Mg3PbY4 (P3m1) | ML-DFT (r2SCAN) | resistivity ρ at 300 K: 75 μΩ-cm
Hg2MnTe3 (Imm2) | ML-evGW0 | estimated VBM–CBM gap: 0.9 eV
GaSc4S5 (R-3m) | ML-DFT (r2SCAN) | G: 44 GPa
Nb8K3O21 (Pm) | ML-DFT (r2SCAN) | formation enthalpy: -2.8 eV per atom
RuAl6YNa(10-14) (R-3m) | ML-DFT (r2SCAN) | surface energy σ: 1.2 J/m²
BiGa3O7(010) (P-1), from the bulk band edges | ML-hybrid DFT (HSE06) | VBM depth below vacuum: 8.4 eV
Mg6LuKSe4S4 (P-3m1), Eu dopant on a K site | ML-r²SCAN with HSE06 band edges (remark: further charges may be stable) | ε(+1/0) − Ev: 2.4 eV
cuspidine-type Sr4Si2O7F2, Hf dopant on a Si site | ML-hybrid DFT (HSE06) (remark: further charges may be stable) | ε(0/-1) − Ev: 6.1 eV
Pnma Ni2Si(001) on I4/mcm Cr5B3(112) | ML-r²SCAN+rVV10 (remark: this method failed a lab check) | work of separation (WoS): 5.1 J/m²
In0.3125Ga0.6875As0.75P0.25/Al0.5625Ga0.4375As heterojunction on a (001) In0.625Ga0.375P substrate | ML-HSE06 + spin-orbit coupling (remark: this method failed a lab check) | valence band step from Al0.5625Ga0.4375As to In0.3125Ga0.6875As0.75P0.25: 0.2 eV
Ag(111)/LiYF4(101) stack | ML-r²SCAN+rVV10 with HSE06 band edges | n-type Schottky barrier: 4.2 eV
Mo3Sb on amorphous ZrO2 | ML-DFT (r2SCAN) (remark: a learned potential made the glass) | rigid work of separation: 0.9 J/m²
amorphous Si70Al15Ti15 oxide | ML-DFT (r2SCAN) (remark: a learned potential made the glass) | energy of formation (E_form): -3.0 eV per atom
amorphous ZrO2–Al3Co interface | ML-DFT (r2SCAN) (remark: a learned potential made the glass) | rigid work of separation: 1.9 J/m²
amorphous SiO2/HfO2 stack with a layer of cesium oxide at a cation areal density of 3.6×10¹⁴ cm⁻² | ML-DFT (r2SCAN) (remark: a learned potential made the glass; this method failed a lab check; the HfO2 is largely crystalline) | ΔVt: -2.19 V
SnCo2LaP (P2/m) | ML-DFT (r2SCAN) | plasma frequency: 2.8 eV
Ni11PtPd (C2/m) | ML-DFT (r2SCAN) | formation enthalpy: 0.0 eV per atom
W(110) contact to SnO monolayer | ML-r²SCAN+rVV10 | unrelaxed W_sep: 1.9 J/m²
VNaRb2O4 (P21/m) | ML-r²SCAN+rVV10, quasi-harmonic to first order | r2SCAN-calculated average linear thermal expansivity at T = 300 K: 23 ppm/K
Si0.625Ge0.375/Si0.3125Ge0.6875 on MgS(001) | ML-HSE06 + spin-orbit coupling (remark: this method failed a lab check) | valence band step from Si0.3125Ge0.6875 to Si0.625Ge0.375: -0.2 eV
Co3NaO6 (C2/m) | ML-DFT (r2SCAN) | estimated VBM–CBM gap: 0.4 eV
La12ZnSi3Pd2 (P63/mcm), (10-10) surface | ML-DFT (r2SCAN) | work function: 2.8 eV
HgBe3Mg2Te6(001) (I-4m2), from the bulk band edges | ML-hybrid DFT (HSE06) | VBM depth below vacuum: 5.5 eV
PdCr(001) (P4/mmm) | ML-DFT (r2SCAN) | surface energy σ: 2.0 J/m²